ML-DFT-r2SCAN predicts that Nb2PtAl3 (space group P63/mmc) has a C13 of 107 GPa.
ML-DFT-r2SCAN gives La2Ni2Ge2C (space group C2/m) a C13 of 58 GPa.
ML-r2SCAN+U gives Ni2Pa2O7 (space group P1) a C13 of 116 GPa.
ML-r2SCAN+rVV10 gives Ge6H4ClLi2N5 (space group P1) a C13 of 18 GPa.
ML-DFT-r2SCAN predicts that CaC2Cu7 (space group I4/mmm) has a C13 of 82 GPa.
ML-DFT-r2SCAN gives Pr3Si4As2 (space group I41/amd) a C13 of 49 GPa.
ML-DFT-r2SCAN gives TbCr6Si6 (space group Amm2) a C13 of 42 GPa.
ML-DFT-r2SCAN predicts that RhUS3 (space group Pnma) has a C13 of 76 GPa.
ML-DFT-r2SCAN predicts that YTi2InC (space group Cmcm) has a C13 of 63 GPa.
ML-r2SCAN+U gives TiFe3O5 (space group Cmcm) a C13 of 134 GPa.
ML-r2SCAN+rVV10 gives HgMnP (space group P1) a C13 of 30 GPa.
ML-DFT-r2SCAN gives SrTa3O8 (space group Cmmm) a C13 of 117 GPa.
ML-r2SCAN+rVV10 gives Ti9H11AlO2N (space group P-1) a C13 of 88 GPa.
ML-DFT-r2SCAN gives TiMg2Pd5 (space group I4/mmm) a C13 of 120 GPa.
ML-DFT-r2SCAN predicts that Zr4NSe3 (space group Cmmm) has a C13 of 90 GPa.
ML-DFT-r2SCAN predicts that Hf3HgGa (space group Cmcm) has a C13 of 87 GPa.
ML-DFT-r2SCAN predicts that Zr5VC6 (space group C2/m) has a C13 of 126 GPa.
ML-DFT-r2SCAN gives La2Y2Sn3Ir3Rh2 (space group P-6m2) a C13 of 87 GPa.
ML-DFT-r2SCAN gives Ta12AlZn2Ga2GeC6 (space group P-6m2) a C13 of 148 GPa.
ML-DFT-r2SCAN predicts that Au6SeP (space group R-3) has a C13 of 85 GPa.
ML-r2SCAN+rVV10 gives La4Sb2AsP (space group P2/m) a C13 of 47 GPa.
ML-DFT-r2SCAN predicts that Y4Cu3Zn (space group Pmm2) has a C13 of 54 GPa.
ML-r2SCAN+rVV10 predicts that NaGeSb (space group P63mc) has a C13 of 14 GPa.
ML-DFT-r2SCAN gives La5InGe2 (space group I4/mcm) a C13 of 33 GPa.
ML-DFT-r2SCAN gives SrMg3Fe8Ni4Sn12 (space group R-3m) a C13 of 42 GPa.
ML-DFT-r2SCAN predicts that Sc2PdZn3 (space group I41/amd) has a C13 of 72 GPa.
ML-r2SCAN+U predicts that CuGa2GeO6 (space group C2/c) has a C13 of 117 GPa.
ML-DFT-r2SCAN gives Li4Ca3O5 (space group R-3m) a C13 of 45 GPa.
ML-DFT-r2SCAN predicts that HfAuAl (space group P-6m2) has a C13 of 87 GPa.
ML-DFT-r2SCAN predicts that Sr2ScPt4Ga3 (space group P-4m2) has a C13 of 91 GPa.
ML-DFT-r2SCAN predicts that Mn2IrNi2PtAl2 (space group P-4m2) has a C13 of 168 GPa.
ML-DFT-r2SCAN predicts that PaAsO4 (space group P-1) has a C13 of 40 GPa.